ML estimates for possibly hypothetical materials (not calculations).

According to ML-HSE06 hybrid DFT, the oxygen vacancy in BaCa2O3 [P-3m1] (remark: further charges may be stable) has a charge-state transition level (+/0) referenced to the VBM of 3.82 eV. At the ML-r2SCAN+rVV10 level, amorphous Ga57Sc43 oxide (remark: a learned potential made the glass) shows a density (d) of 4.60 g cm⁻³.